{"compound": "Cl3I8Na5Y2", "space_group": "C2", "method": "ML-r2SCAN+rVV10 and r2SCAN", "hole polaron binding [meV]": 102}
{"compound": "Cd4Se3S", "space_group": "P-43m", "method": "ML-r2SCAN meta-GGA", "hole polaron binding [meV]": 31}
{"compound": "AsGeLuSe", "space_group": "P3m1", "method": "ML-r2SCAN+rVV10 and r2SCAN", "hole polaron binding [meV]": 8.6}
{"compound": "AsGaGeS", "space_group": "P-31m", "method": "ML-r2SCAN+rVV10 and r2SCAN", "hole polaron binding [meV]": 10.5}
{"compound": "Sc2SSe2", "space_group": "Immm", "method": "ML-r2SCAN+rVV10 and r2SCAN", "hole polaron binding [meV]": 32}
{"compound": "LiI", "space_group": "P63mc", "method": "ML-r2SCAN+rVV10 and r2SCAN", "hole polaron binding [meV]": 107}
{"compound": "Dy9F18Pr14Rb7S8Se21", "space_group": "P21/c", "method": "ML-r2SCAN+rVV10 and r2SCAN", "hole polaron binding [meV]": 112}
{"compound": "BeSnAsP", "space_group": "Cc", "method": "ML-r2SCAN meta-GGA", "hole polaron binding [meV]": 6.0}
{"compound": "GaNbO4", "space_group": "C2/m", "method": "ML-r2SCAN meta-GGA", "hole polaron binding [meV]": 389}
{"compound": "As2Si", "space_group": "Pnma", "method": "ML-r2SCAN+rVV10 and r2SCAN", "hole polaron binding [meV]": 2.29}
{"compound": "Li4BaTe3", "space_group": "P-1", "method": "ML-r2SCAN meta-GGA", "hole polaron binding [meV]": 56}
{"compound": "BeGe6N8", "space_group": "Imm2", "method": "ML-r2SCAN meta-GGA", "hole polaron binding [meV]": 124}
{"compound": "BaOSeSr", "space_group": "Ima2", "method": "ML-r2SCAN+rVV10 and r2SCAN", "hole polaron binding [meV]": 127}
{"compound": "Ba4HgS5", "space_group": "P3m1", "method": "ML-r2SCAN meta-GGA", "hole polaron binding [meV]": 106}
{"compound": "Li2MgSiTe4", "space_group": "I-42m", "method": "ML-r2SCAN+rVV10 and r2SCAN", "hole polaron binding [meV]": 27.4}
{"compound": "C18H28N2O9", "space_group": "C2", "method": "ML-r2SCAN meta-GGA", "hole polaron binding [meV]": 270}
{"compound": "CuGaMg2Te4", "space_group": "I-42m", "method": "ML-r2SCAN meta-GGA", "hole polaron binding [meV]": 16.1}
{"compound": "Be2CuLuSe4", "space_group": "I-42m", "method": "ML-r2SCAN meta-GGA", "hole polaron binding [meV]": 35}
{"compound": "Al2S4Sr", "space_group": "Fddd", "method": "ML-r2SCAN meta-GGA", "hole polaron binding [meV]": 95}
{"compound": "Ag2CdGeS4", "space_group": "I-42m", "method": "ML-r2SCAN meta-GGA", "hole polaron binding [meV]": 30}
{"compound": "Po2RbTm", "space_group": "R-3m", "method": "ML-r2SCAN+rVV10 and r2SCAN", "hole polaron binding [meV]": 19.1}
{"compound": "SrSn2O3", "space_group": "Pnma", "method": "ML-r2SCAN+rVV10 and r2SCAN", "hole polaron binding [meV]": 98}
{"compound": "Zn2Cd3TeS4", "space_group": "I-4m2", "method": "ML-r2SCAN+rVV10 and r2SCAN", "hole polaron binding [meV]": 38}
{"compound": "CrO10PtSe2", "space_group": "Cc", "method": "ML-r2SCAN meta-GGA", "hole polaron binding [meV]": 169}